# Surrogate-model predictions for possibly hypothetical materials (not calculations)

We ran ML-r²SCAN+U shifted to the HSE06 gap on SrCrV2O8 (space group P-3m1) and found that its predicted onset above band gap is 0.16 eV. We ran ML-r²SCAN shifted to the HSE06 gap on KLaNb4O12 (space group P4/mbm) and found that its predicted onset above band gap is 0.50 eV. When V<sub>3</sub>Nb<sub>4</sub>O<sub>16</sub> (space group P2<sub>1</sub>/c) is calculated with ML-r²SCAN+U shifted to the HSE06 gap, the predicted onset above band gap is 0.15 eV. When K2CoO3 (space group Cmce) is calculated with ML-r²SCAN+U shifted to the HSE06 gap, the predicted onset above band gap is 0.05 eV. When V<sub>2</sub>Ni<sub>2</sub>O<sub>7</sub> (space group C2/m) is calculated with ML-r²SCAN+U shifted to the HSE06 gap, the predicted onset above band gap is 0.14 eV. We ran ML-r²SCAN shifted to the HSE06 gap + SOC on LaMoO4Cl (space group P21/c) and found that its predicted onset above band gap is 0.31 eV. When BaNi3O6 (space group C2/m) is calculated with ML-r²SCAN shifted to the HSE06 gap, the predicted onset above band gap is 0.21 eV. When AmBrF (space group P4/nmm) is calculated with ML-r²SCAN+rVV10 shifted to the HSE06 gap, the predicted onset above band gap is 0.18 eV. We ran ML-r²SCAN shifted to the HSE06 gap on Ba8Y3TaVBi3O24 (space group P-1) and found that its predicted onset above band gap is 0.50 eV. When Fischer's salt (K<sub>3</sub>CoN<sub>6</sub>O<sub>12</sub>) is calculated with ML-r²SCAN+U shifted to the HSE06 gap, the predicted onset above band gap is 0.07 eV. We ran ML-r²SCAN+rVV10 shifted to the HSE06 gap on C<sub>2</sub>H<sub>13</sub>B<sub>11</sub>NaNO (space group C2/m) and found that its predicted onset above band gap is 0.12 eV. We ran ML-r²SCAN shifted to the HSE06 gap on AuCa<sub>2</sub>O<sub>2</sub>Br (space group R-3m) and found that its predicted onset above band gap is 0.09 eV.